Values estimated by a neural network for real and hypothetical materials:

SnCa5S6 (C2/m) by ML-r²SCAN+rVV10 => electron effective mass 0.47 m_0
Ag4I2BrCl (I-42m) by ML-r²SCAN+rVV10 => electron effective mass 0.247 m_0
AuRb3H4 (Pmmn) by ML-r2SCAN => electron effective mass 0.61 m_0
PtMg4O6 (R-3c) by ML-r2SCAN => electron effective mass 2.08 m_0
C8H6F3NO (P-1) by ML-r²SCAN+rVV10 => electron effective mass 5.6 m_0
Rb3Ba2UTe6 (C2/m) by ML-r²SCAN+rVV10 => electron effective mass 5.7 m_0
ordered Rb0.6K0.4H (C2/m) by ML-r²SCAN+rVV10 => electron effective mass 0.59 m_0
Nb3AgBa2O10 (I-4m2) by ML-r2SCAN => electron effective mass 0.53 m_0
Al11O15Sb (P1) by ML-r2SCAN => electron effective mass 0.56 m_0
AgMg3Sb3 (P2_1) by ML-r²SCAN+rVV10 => electron effective mass 0.31 m_0
CaRb2P4O12 (I-4) by ML-r2SCAN => electron effective mass 0.52 m_0
RbC2N3 (P2_1/c) by ML-r2SCAN => electron effective mass 10.0 m_0